Estimates for ideal, clean interfaces

Ibam SiSe2(110) on F-43m InP(100); estimated r2SCAN+rVV10; work of separation 0.35 J/m²
Ti<sub>3</sub>AlN(111) [Pm-3m]/Cu(111) [Fm-3m] interface; estimated r2SCAN+rVV10; work of separation 3.67 J/m²
Ir(111) on Ti-ended Ti2GaC(0001) (211 MAX structure); estimated r2SCAN+rVV10 (remark: this method has passed no lab check, and failed one on pairs that react); work of separation 6.16 J/m²
Cmcm Pd3Te2(010) on Pm-3m KTaO3(110); estimated r2SCAN+rVV10 (remark: this method failed a lab check: work of separation); work of separation 0.93 J/m²
CoGa(110) [Pm-3m]/Ga<sub>2</sub>Se<sub>3</sub>(010) [Cc] interface; estimated r2SCAN+rVV10 (remark: this method failed a lab check: work of separation); work of separation 1 J/m²
Ce(111) on a rock salt-structured TaN(110) substrate; estimated r2SCAN+rVV10 (remark: this method has passed no lab check, and failed one on pairs that react); work of separation 3.88 J/m²
ZnGa<sub>2</sub>Se<sub>4</sub>(001) [I-4]/NaErS<sub>2</sub>(10-14) [R-3m] interface; estimated r2SCAN+rVV10; work of separation 0.99 J/m²
Im-3m Fe(111) on C2/m AlNbO4(001); estimated r2SCAN+rVV10 (remark: this method failed a lab check: work of separation); work of separation 1.22 J/m²
LaCuO<sub>3</sub>(10-14) [R-3c]/PtIn<sub>2</sub>(110) [Fm-3m] interface; estimated r2SCAN+rVV10; work of separation 1.98 J/m²
LaRh<sub>2</sub>(111) [Fd-3m]/ZrB<sub>12</sub>(111) [Fm-3m] interface; estimated r2SCAN+rVV10; work of separation 4.6 J/m²
Fe<sub>3</sub>C(010) [Pnma]/SrAgP(0001) [P6<sub>3</sub>/mmc] interface; estimated r2SCAN+rVV10 (remark: this method failed a lab check: work of separation); work of separation 2.21 J/m²
CdS(111)A [F-43m]/SbI<sub>3</sub>(01-12) [R-3] interface; estimated r2SCAN+rVV10; work of separation 0.61 J/m²
TaNi<sub>2</sub>(001) [I4/mmm]/Y<sub>2</sub>BiO<sub>2</sub>(103) [I4/mmm] interface; estimated r2SCAN+rVV10; work of separation 2.39 J/m²
Ti<sub>5</sub>Si<sub>4</sub>(001) [P4<sub>1</sub>2<sub>1</sub>2]/HgCdO<sub>2</sub>(100) [C2/m] interface; estimated r2SCAN+rVV10 (remark: this method failed a lab check: work of separation); work of separation 3.77 J/m²
RhSi(100) [P2<sub>1</sub>3]/BAs(100) [F-43m] interface; estimated r2SCAN+rVV10 (remark: this method failed a lab check: work of separation); work of separation 1.84 J/m²
Mo<sub>2</sub>C(010) [Pbcn]/ZrH<sub>2</sub>(101) [I4/mmm] interface; estimated r2SCAN+rVV10; work of separation 3.09 J/m²
Co<sub>2</sub>FeAl(111) [Fm-3m]/LaRu<sub>2</sub>(111) [Fd-3m] interface; estimated r2SCAN+rVV10; work of separation 3.41 J/m²
P63/mmc WS2(0001) on P63mc GaN(10-10); estimated r2SCAN+rVV10; work of separation 0.39 J/m²
NbB<sub>2</sub>(10-11) [P6/mmm]/Co(0001) [P6<sub>3</sub>/mmc] interface; estimated r2SCAN+rVV10; work of separation 4.28 J/m²
Si(110) [Fd-3m]/CaCN<sub>2</sub>(11-20) [R-3m] interface; estimated r2SCAN+rVV10; work of separation 1.14 J/m²
TiGe<sub>2</sub>(001) [Fddd]/TaO<sub>2</sub>(101) [P4<sub>2</sub>/mnm] interface; estimated r2SCAN+rVV10; work of separation 2.2 J/m²
Cu<sub>3</sub>Au(111) [Pm-3m]/LaZn(110) [Pm-3m] interface; estimated r2SCAN+rVV10; work of separation 2.51 J/m²
TiSi₂(010) [Fddd] on rhombohedral BaSnF₆(112̄0); estimated r2SCAN+rVV10 (remark: this method failed a lab check: work of separation); work of separation 0.64 J/m²
I4/mcm Fe2B(101) on P63/mmc Ta2AlC(0001); estimated r2SCAN+rVV10; work of separation 5.15 J/m²
Pd<sub>7</sub>Se<sub>2</sub>(001) [P2<sub>1</sub>/c]/Hf<sub>2</sub>Ge(101) [I4/mcm] interface; estimated r2SCAN+rVV10; work of separation 3.77 J/m²
PrCd(100) [Pm-3m]/SrTl(100) [Pm-3m] interface; estimated r2SCAN+rVV10; work of separation 1.68 J/m²
Ta(110) [Im-3m]/Sm<sub>2</sub>O<sub>2</sub>S(01-11) [P-3m1] interface; estimated r2SCAN+rVV10 (remark: this method failed a lab check: work of separation); work of separation 2.18 J/m²
La(111) on a LaAlO<sub>3</sub>(10−14) substrate; estimated r2SCAN+rVV10 (remark: this method failed a lab check: a work of adhesion's change between two substrates); work of separation 1.96 J/m²
Sr(001) on a Ta<sub>2</sub>C(01−12) substrate; estimated r2SCAN+rVV10 (remark: this method has passed no lab check, and failed one on pairs that react); work of separation 1.67 J/m²
YScO<sub>3</sub>(100) [Pnma]/Gd<sub>2</sub>O<sub>3</sub>(110) [Ia-3] interface; estimated r2SCAN+rVV10; work of separation 1.89 J/m²
Na(110) on a Pt-ended PtCoO<sub>2</sub>(0001) substrate; estimated r2SCAN+rVV10 (remark: this method has passed no lab check, and failed one on pairs that react); work of separation 2.32 J/m²
I4/mcm Hf2Si(101) on C2/m Ta2Te3(20-1); estimated r2SCAN+rVV10; work of separation 1.36 J/m²